Formula & Symmetry & Case & Functional & Remark & Result \\
\hline
Ba₂InGaO₅ & Imma, orthorhombic & F_O & ML-HSE & further charges may be stable & trap level E_t − E_v (+1/0) 2.9 eV \\
Na₃HoCl₆ & P2₁/c, monoclinic & - & ML-r2SCAN+rVV10 & - & effective mass of holes 5 m₀ \\
HoTiPtF₉ & P-1, triclinic & 300 K & ML-r2SCAN+U & - & κ_lat without phonon-isotope scattering 1.7 W/mK \\
orthorhombic platinum digermanide (010)/cubic lithium bromide (100) & - & - & ML-r2SCAN+rVV10 with HSE06 band edges & this method failed a lab check & E_c − E_F at the interface 3.1 eV \\
MgZn3S4 & I-42m & - & ML-r²SCAN & - & r2SCAN-calculated ε_inf 5.0 \\
Ba0.5Pb0.5SnO3/LaAl0.25Sc0.75O3 on KTaO3(001) & - & - & an ML model of a dielectric-dependent hybrid with spin–orbit coupling & this method failed a lab check & conduction-band offset (second layer minus the first layer) 3.0 eV \\
Li₄Zr₃O₈ & R-3m, rhombohedral & neutral V_O, at the O-rich extreme & ML-r²SCAN & - & defect formation enthalpy ΔH_f 6.6 eV \\
amorphous SiO₂/HfO₂ with a dipole layer of Mo oxide (10.9×10¹⁴ cations/cm²) & - & - & ML-r²SCAN & a learned potential made the glass; this method failed a lab check; the HfO2 is largely crystalline & shift in threshold voltage -0.25 V \\
zinc aluminate (001) with a lanthanum(111) overlayer & - & - & ML-r2SCAN+rVV10 & this method failed a lab check & interface separation energy 1.6 J/m2 \\
Co₃W on an a-ZrO₂ substrate & - & - & ML-r²SCAN & a learned potential made the glass; this method failed a lab check & eWF 4.3 eV \\
Hf₃NiPt₂ & C2/c, monoclinic & - & ML-r²SCAN & - & K_0 177 GPa \\
junction between InGaSb (50% In) and aluminum antimonide, coherently strained to (110)-oriented AlAs & - & - & ML-HSE06 with spin–orbit coupling & this method failed a lab check & valence-band offset (first layer minus the second layer) 0.7 eV \\
YMgVO₅ & P2₁/c, monoclinic & Al_Mg & ML-HSE & further charges may be stable & trap level E_t − E_v (+1/0) 3.6 eV \\
Ge₁₈S₃₅ & P1, triclinic & - & ML-r2SCAN+rVV10 & - & shear modulus 14 GPa \\
Cu₂ScAlRe₂S₂ & C2, monoclinic & neutral V_Re, at the Re-rich extreme & ML-r²SCAN & - & defect formation enthalpy ΔH_f 1.9 eV \\
amorphous 58.7La₂O₃-41.3SiO₂ (mol%) & - & - & ML-r2SCAN with HSE06's shift & a learned potential made the glass; this method failed a lab check & predicted E_Tauc 5.5 eV \\
ScZn₃ & Pm-3m, cubic & - & ML-PBEsol with spin–orbit coupling & - & resistivity ρ at 300 K 14 μΩ cm \\
SrZrV₂O₈ & P-3m1, trigonal & - & ML-r²SCAN & - & r2SCAN-calculated ε_inf 3.7 \\
Ta₂Se–lead iodide monolayer interface & - & - & ML-r2SCAN+rVV10 with HSE06 band edges & this method failed a lab check & E_c − E_F at the interface -0.3 eV \\
GdWN₃ & Pna2₁, orthorhombic & - & ML-r2SCAN and HSE06 & - & ε_s 59 \\
BaZrN₂ & P4/nmm, tetragonal & V_N & ML-r2SCAN with HSE06 band edges & further charges may be stable & trap level E_t − E_v (+1/0) 2.1 eV \\
SrMnAl9 & P63/mmc & - & ML-r²SCAN & - & formation energy -0.1 eV atom⁻¹ \\
Y₆AlTe₂ & P-62m, hexagonal & - & ML-HSE & - & predicted bandgap 0.0 eV \\
Ac2InTe & Fm-3m & - & ML-r²SCAN & - & shear modulus 16 GPa \\
amorphous 75.4Ta₂O₅-14HfO₂-10.5MgO (mol%) & - & - & ML-r2SCAN+rVV10 & a learned potential made the glass & Young's modulus of elasticity 97 GPa \\
ZnSbCl₇ & C2/m, monoclinic & 300 K & ML-r2SCAN+rVV10 & - & κ_lat without phonon-isotope scattering 0.7 W/mK \\
LaNbO₄ (lanthanum niobate) & C2/c, monoclinic & V_O & ML-HSE & further charges may be stable & trap level E_t − E_v (0/−1) 4.8 eV \\
ZnInAsSe & R3, rhombohedral & - & ML-r²SCAN & - & shear modulus 28 GPa \\
HNO₃ & P2₁/c, monoclinic & - & ML-HSE & - & predicted bandgap 5.8 eV \\
W5Si3 on InAlAs2(001) & - & - & ML-r²SCAN & - & interfacial energy σ 1.6 J/m2 \\
Li₂GaBO₄ (100) surface & I-4, tetragonal & - & ML-r²SCAN & - & surface energy per unit area 1.4 J/m2 \\
Se₂₀H₁₈O₂ & P-1, triclinic & - & ML-r2SCAN+rVV10 & - & formation energy -0.2 eV atom⁻¹ \\